Machine-learning estimates, not calculations

ML-estimated DFT-r2SCAN gives manganese hopping between interstitial positions in wurtzite AlN (P63mc, No. 186) (q = +1) a migration barrier of 2.58 eV.

ML-predicted DFT-HSE06 gives the complex formed by scandium replacing silicon and the carbon self-interstitial in β-SiC (remark: shallow levels aren't counted) a (+1/0) level relative to the valence band maximum of 1.53 eV.